Neural-network predictions for materials that may not exist (not first-principles results).

With ML-r²SCAN+rVV10, we obtain for Sr3Sb (space group #221) a product of electrical resistivity ρ and carrier mean free path λ of 47.1 ×10⁻¹⁶ Ω m².